Values estimated by a neural network

ML-DFT (r2SCAN) gives TiNbPt2 (P4/mmm) an estimated band gap of 0.00 eV.
ML-DFT (r2SCAN) predicts that FrCuGaF₆ (Imma) has a valence-band hole effective mass of 13.9 m_e.
ML-DFT (r2SCAN) predicts that an YB₂/InP (100) Schottky junction has an interfacial energy of 0.02 J/m2.
ML-hybrid DFT (HSE06) predicts that Cu2CdSiTe4 (Pmn21) has an estimated band gap of 1.39 eV.
ML-RPBE predicts that the (100) facet of Zr₃SiC (Cmcm) has an E_ads(N) from RPBE of -2.17 eV.
ML-r2SCAN+rVV10 with HSE06 band edges predicts that the Pt₃Sn (111)/NaCl (001) interface has an n-type Schottky barrier of 3.58 eV.
ML-r2SCAN+rVV10 with HSE06 band edges gives a Ba₂Nb₅O₉ (001)/Dy₂O₃ (110) stack (remark: this method failed a lab check; 4f levels left out) an n-type Schottky barrier of 1.77 eV.
an ML model of a dielectric-dependent hybrid + SOC gives the SrGe₀.₅Sn₀.₅O₃–NaSbO₃ heterointerface grown on KTa₀.₇₅Nb₀.₂₅O₃(001) (remark: this method failed a lab check) a barrier height for holes going from SrSn₀.₅Ge₀.₅O₃ to NaSbO₃ of 0.36 eV.
ML-r2SCAN+rVV10 with HSE06 band edges gives 1L-SnO supported on HfTe₂ (remark: this method failed a lab check) an n-type Schottky barrier of 2.63 eV.
ML-DFT (r2SCAN) predicts that the (130) facet of CuIO₄ (Cmmm) has a surface formation energy of 0.25 J/m2.
ML-DD-RSH-CAM predicts that a missing O atom (V_O) in LaNbO₄ (C2/c) (remark: further charges may be stable) has a (+/0) level relative to the valence band maximum of 4.70 eV.
ML-r2SCAN+rVV10 predicts that the (0001) facet of Al₂SeS (P-3m1) (from the bulk band edges) has an IP of 5.55 eV.
ML-DFT (r2SCAN) gives the (114) surface of Ni2FeGa (I4/mmm) a WF of 4.55 eV.
ML-DFT (r2SCAN) predicts that a CaSi/AlGaN₂ (10-10) Schottky junction has an interfacial energy of 0.88 J/m2.
ML-r2SCAN+rVV10 with HSE06 band edges predicts that 1L-MoSSe (S side down) supported on Sn (100) (remark: this method failed a lab check) has an n-type Schottky barrier of 0.35 eV.
ML-DFT (r2SCAN) gives RaSr7F16 (Fm-3m) an estimated band gap of 7.15 eV.